ML-r2SCAN+rVV10 gives NbPd3(112) on a TiPtSn(110) substrate (remark: this method failed a lab check) an ideal work of separation (W_sep) of 3.65 J/m2.
ML-r2SCAN+rVV10 gives amorphous 55TiO2–45SiO2 (mol%) (remark: a learned potential made the glass) an elastic modulus of 77 GPa.
ML-DFT (r2SCAN) predicts that Tl2MnSnS4 (I-42m) has a r2SCAN-calculated ε_inf of 7.38.
ML-r2SCAN with HSE06 band edges predicts that Tm on Sc's site in ScErLi2S4 (Cmm2) (in the growth that favours it most) (remark: further charges may be stable) has a ΔH_f (E_F = E_VBM + E_g/2) of 0.00 eV.